Machine-learning estimates, not calculations

We ran ML-DFT-HSE06 on a cobalt interstitial defect adjacent to magnesium substituting for hafnium in monoclinic HfO₂ (space group P2₁/c, #14) (remark: shallow levels aren't counted) and found that its (-/2-) thermodynamic transition level above the valence band edge is 4.62 eV.